Estimated by a model fitted to DFT

1. Cu3Au-type PaIr$_3$(100)/cubic TmMg(100) interface: estimated r²SCAN+rVV10 W$_{sep}$ 4.7 J m⁻²
2. L21 Co$_2$FeAl(110)/orthorhombic Ni$_3$B(010) interface: estimated r²SCAN+rVV10 W$_{sep}$ 4.41 J m⁻²
3. P-6m2 MoP(10-10) on Pnma Sr2Si(100): estimated r²SCAN+rVV10 (remark: this method failed a lab check: work of separation) W$_{sep}$ 1.65 J m⁻²
4. AlB2-type ThNi$_2$(10$\bar{1}$1)/fcc Al(111) interface: estimated r²SCAN+rVV10 W$_{sep}$ 2.76 J m⁻²
5. P4/mmm FeNi(001) on P63/mmc Zn(0001): estimated r²SCAN+rVV10 W$_{sep}$ 2.93 J m⁻²
6. bcc Ta(110)/CsCl-type YbIn(111) interface: estimated r²SCAN+rVV10 W$_{sep}$ 2.67 J m⁻²
7. R-3m As(0001) on P21/c BaO2H2(001): estimated r²SCAN+rVV10 (remark: this method failed a lab check: work of separation) W$_{sep}$ 0.33 J m⁻²
8. W(110) on WO3(010) (monoclinic tungsten trioxide structure): estimated r²SCAN+rVV10 (remark: this method failed a lab check: a work of adhesion's change between two substrates) W$_{sep}$ 1.86 J m⁻²
9. rhombohedral CaMgC₂O₆ (101̄4)/rhombohedral BaSnF₆ (011̄2): estimated r²SCAN+rVV10 W$_{sep}$ 0.84 J m⁻²
10. fcc Cu(110)/cubic K$_2$Pt(111) interface: estimated r²SCAN+rVV10 (remark: this method failed a lab check: work of separation) W$_{sep}$ 1.48 J m⁻²
11. rhombohedral Sr$_2$NBr(10$\bar{1}$4)/orthorhombic BaCu$_2$Se$_2$(001) interface: estimated r²SCAN+rVV10 W$_{sep}$ 1.27 J m⁻²
12. AuCu3-type TmIn$_3$(110)/fluorite-type NiSi$_2$(110) interface: estimated r²SCAN+rVV10 W$_{sep}$ 1.93 J m⁻²
13. orthorhombic NiGe(101)/rhombohedral Y$_6$WO$_{12}$(11$\bar{2}$0) interface: estimated r²SCAN+rVV10 (remark: this method failed a lab check: work of separation) W$_{sep}$ 1.08 J m⁻²
14. Fddd TiGe2(111) on Ibam Ti6Ge5(110): estimated r²SCAN+rVV10 W$_{sep}$ 3.22 J m⁻²
15. monoclinic MoO$_2$(10$\bar{1}$)/cubic LuPd(110) interface: estimated r²SCAN+rVV10 W$_{sep}$ 2.76 J m⁻²
16. cubic LuPd(110)/hexagonal Ti(10$\bar{1}$1) interface: estimated r²SCAN+rVV10 W$_{sep}$ 3.04 J m⁻²